Machine-learning estimates for materials that may not exist

ML-DFT (r2SCAN) predicts that the (101) surface plane of FePt<sub>2</sub>Cu intermetallic (space group I4/mmm, #139) has a work function φ of 4.61 eV.